Surrogate-model predictions

According to surrogate HSE06, the complex formed by carbon-site iron and silicon-site beryllium in 4H-SiC (space group P63mc) has a binding energy of the complex (energy released on pairing) for Fermi energy at mid-gap of 2.79 eV. At the ML-predicted HSE06 level, the complex formed by an oxygen self-interstitial and indium-site rhenium in cubic In2O3 shows a binding energy of the complex (energy released on pairing) for (Re_In-O_i)•••• from Re_In•••• + O_i× of 0.64 eV. According to ML-estimated HSE06, Al on Ga's site next to W on Ga's site in β-Ga2O3 (space group C2/m) has a binding energy of the complex (energy released on pairing) for neutral defects of -0.04 eV. At the ML-predicted HSE06 level, the complex formed by aluminum-site tin and oxygen-site iodine in θ-Al2O3 (space group C2/m) shows a binding energy of the complex (energy released on pairing) for Fermi energy at the conduction band edge of 0.9 eV. According to ML-predicted HSE06, the complex formed by the fluorine interstitial and hafnium-site lithium in monoclinic HfO2 has a binding energy of the complex (energy released on pairing) for (Li_Hf-F_i)′ from Li_Hf′ + F_i× of 1.65 eV. At the estimated HSE06 level, the complex formed by gallium-site scandium and gallium-site copper in wurtzite GaN (space group P63mc) shows a binding energy of the complex (energy released on pairing) for Fermi energy at the conduction band edge of 0.08 eV. According to surrogate HSE06, the complex formed by a substitutional iodine dopant and a substitutional germanium dopant in cubic diamond (C) has a binding energy of the complex (energy released on pairing) for (Ge_C-I_C)′ from Ge_C× + I_C′ of -0.34 eV.